# Approximate values from a learned model (not first-principles results)

When interstitial H in GaPO4 [P3121] is calculated with ML-HSE06 (remark: further charges may be stable), the charge-state transition level (+1/0) referenced to the VBM is 4.83 eV.
When S vacancy in BaSnS2 [R-3m] is calculated with ML-HSE06 (remark: further charges may be stable), the charge-state transition level (+1/0) referenced to the VBM is 1.35 eV.